Surrogate-model predictions

aluminum nitride (AlN), Ga on the Al site next to interstitial H by ML-predicted HSE06 -> binding energy (positive if they attract) (Ga_Al(0) + H_i(-1) → Ga_Al–H_i(-1)) 0.06 eV
3C-silicon carbide, Al on the Si site next to Te on the C site by ML-predicted HSE06 -> binding energy (positive if they attract) (between neutral defects) 3.3 eV
rutile tin dioxide in P4₂/mnm, C on the O site next to Ga on the Sn site by ML-estimated HSE06 -> binding energy (positive if they attract) (Fermi level at mid-gap) 3.2 eV
wurtzite GaN in P63mc, vacancy of N next to interstitial Be by ML-predicted HSE06 -> binding energy (positive if they attract) (v_N(-1) + Be_i(+2) → v_N–Be_i(+1)) 2.68 eV
indium phosphide (InP), Nb on the In site next to interstitial Fe by estimated HSE06 -> binding energy (positive if they attract) (between neutral defects) 0.39 eV
InGaZnO4 in P2/m, Fe on In's site next to Hf on Ga's site, an ordered alloy by ML-estimated HSE06 -> binding energy (positive if they attract) (Fe_In(-1) + Hf_Ga(+1) → Fe_In–Hf_Ga(0)) 0.52 eV
α-alumina in R3̄c, Lu on the Al site next to interstitial F by ML-estimated HSE06 -> binding energy (positive if they attract) (Lu_Al(0) + F_i(-1) → Lu_Al–F_i(-1)) 0.68 eV
carbon (C) in Fd3̄m, P on a lattice site next to interstitial Cr by estimated HSE06 -> binding energy (positive if they attract) (between neutral defects) 2.56 eV
o-hafnium oxide in Pca2₁, N on the O site next to Se on the O site by ML-estimated HSE06 -> binding energy (positive if they attract) (N_O(-1) + Se_O(-2) → N_O–Se_O(-3)) 0 eV
sinoite (disilicon dinitride oxide), vacancy on the O sublattice next to interstitial Cu by ML-predicted HSE06 -> binding energy (positive if they attract) (v_O(+1) + Cu_i(+1) → v_O–Cu_i(+2)) 0.65 eV
monoclinic zirconia in P2₁/c, Li on the Zr site next to Li on the Zr site by estimated HSE06 -> binding energy (positive if they attract) (Fermi level at the host's own trapped hole's level) 0.19 eV
beta-gallium oxide, Cd on the Ga site next to La on the Ga site by ML-predicted HSE06 -> binding energy (positive if they attract) (Cd_Ga(-1) + La_Ga(0) → Cd_Ga–La_Ga(-1)) 0.06 eV
cubic Sc2O3 in Ia-3, La on Sc's site next to interstitial Cl by estimated HSE06 -> binding energy (positive if they attract) (La_Sc(0) + Cl_i(-1) → La_Sc–Cl_i(-1)) 0.51 eV
CuAu-I ordered InGaAs₂, P on the Ga site next to interstitial H, chemically ordered alloy by ML-predicted HSE06 -> binding energy (positive if they attract) (between neutral defects) 0.97 eV
rutile titanium dioxide, Al on the Ti site next to Ge on the Ti site by ML-estimated HSE06 -> binding energy (positive if they attract) (Al_Ti(+1) + Ge_Ti(0) → Al_Ti–Ge_Ti(+1)) 0.07 eV
zinc-blende AlAs in F-43m, Cl on As's site next to Mo on Al's site by ML-estimated HSE06 -> binding energy (positive if they attract) (Fermi level at the valence band's top) -0.69 eV
HZO (HfZrO₄) in Pc, C on the Hf site next to La on the Hf site, chemically ordered alloy by ML-HSE06 -> binding energy (positive if they attract) (Fermi level at the host's own trapped hole's level) 0.86 eV
silicon (Si), interstitial O next to interstitial vanadium by surrogate HSE06 -> binding energy (positive if they attract) (Fermi level at mid-gap) 0.79 eV
hexagonal La2O3 in P-3m1, interstitial Cu next to interstitial K by ML-HSE06 -> binding energy (positive if they attract) (Cu_i(+3) + K_i(+1) → Cu_i–K_i(+4)) -0.22 eV
gallium phosphide (GaP), N on the P site next to Sr on the Ga site by estimated HSE06 -> binding energy (positive if they attract) (Fermi level at the valence band's top) 0.88 eV
wurtzite beryllium oxide in P6₃mc, La on the Be site next to Si on the O site by ML-predicted HSE06 -> binding energy (positive if they attract) (La_Be(+1) + Si_O(+1) → La_Be–Si_O(+2)) 1.37 eV
alpha-quartz silica, C on the Si site next to Re on the Si site by ML-estimated HSE06 -> binding energy (positive if they attract) (C_Si(0) + Re_Si(+3) → C_Si–Re_Si(+3)) 0.51 eV
2H-tungsten diselenide in P6₃/mmc, Cl on the Se site next to interstitial K by ML-HSE06 -> binding energy (positive if they attract) (Cl_Se(0) + K_i(+1) → Cl_Se–K_i(+1)) -0.02 eV
h-BN in P63/mmc, Al on B's site next to As on N's site by surrogate HSE06 -> binding energy (positive if they attract) (Al_B(0) + As_N(+2) → Al_B–As_N(+2)) 1.35 eV